Estimated by a model fitted to DFT

Task: estimate the ML-r2SCAN+rVV10 result for Sr4As2O(001) [I4/mmm] with a Co(111) [Fm-3m] overlayer (remark: this method failed a lab check: work of separation).
Answer: work of separation 1.17 J m⁻²

Task: estimate the ML-r2SCAN+rVV10 result for Ta(110) in contact with FeSi-structured CoSi(110) (remark: this method has passed no lab check, and failed one on pairs that react).
Answer: work of separation 4.2 J m⁻²

Q: What does ML-r2SCAN+rVV10 give for TcP3(100) [Pnma] with a GaGeTe(0001) [R-3m] overlayer?
A: The work of separation is 0.29 J m⁻².

Q: What does ML-r2SCAN+rVV10 give for CdBr2(0001) [P6_3mc] [4H polytype] with a Co2AlSi2(0001) [P-3m1] overlayer (remark: this method failed a lab check: work of separation)?
A: The work of separation is 0.26 J m⁻².

Q: What does ML-r2SCAN+rVV10 give for MnTe(0001) [P6_3/mmc] with a VTc(111) [Pm-3m] overlayer (remark: this method failed a lab check: work of separation)?
A: The work of separation is 2.27 J m⁻².

Q: What does ML-r2SCAN+rVV10 give for Fm-3m TiN(100) on Pnnm Ti2Se(100)?
A: The work of separation is 2.02 J m⁻².

Task: estimate the ML-r2SCAN+rVV10 result for Si(111) [Fd-3m] with a Ca3WO6(10-1) [P2_1/c] overlayer.
Answer: work of separation 1.9 J m⁻²

Q: What does ML-r2SCAN+rVV10 give for Mg(0001) in contact with B-terminated rhenium diboride-structured ReB2(0001) (remark: this method has passed no lab check, and failed one on pairs that react)?
A: The work of separation is 1.97 J m⁻².